Estimates for ideal, clean interfaces

surrogate r2SCAN+rVV10 predicts that Pd(110) grown on LiBr(100) (remark: this method failed a lab check: work of separation) has a work of separation of 0.85 J/m2.
surrogate r2SCAN+rVV10 gives YbIn(111) grown on In(101) a work of separation of 1.66 J/m2.
surrogate r2SCAN+rVV10 predicts that RbNdSe2(10-11) grown on SrS(100) has a work of separation of 0.29 J/m2.
surrogate r2SCAN+rVV10 gives CuPd(110) deposited on SnO(001) (remark: this method failed a lab check: a work of adhesion's change between two substrates) a work of separation of 1.81 J/m2.
surrogate r2SCAN+rVV10 predicts that P-6m2 WN(0001) on P4/mbm Hf3Ge2(100) has a work of separation of 4.56 J/m2.
surrogate r2SCAN+rVV10 predicts that W5Si3(100) grown on Ta(110) has a work of separation of 3.68 J/m2.
surrogate r2SCAN+rVV10 predicts that P63/mmc Pm(0001) on Pm-3m LaMg(110) has a work of separation of 1.86 J/m2.
surrogate r2SCAN+rVV10 predicts that ZrGe(001) grown on AgScSe2(0001) (remark: this method failed a lab check: work of separation) has a work of separation of 1.76 J/m2.
surrogate r2SCAN+rVV10 gives Al(100) grown on Mg2Sn(111) (remark: this method failed a lab check: work of separation) a work of separation of 0.93 J/m2.
surrogate r2SCAN+rVV10 gives I4/mmm TiH2(101) on P63/mmc Zr(10-11) a work of separation of 2.84 J/m2.
surrogate r2SCAN+rVV10 predicts that P63/mmc Ti3AlC2(0001) on P-3m1 Ta2C(0001) has a work of separation of 5.36 J/m2.
surrogate r2SCAN+rVV10 gives TiRe(110) grown on Tm(0001) a work of separation of 3.68 J/m2.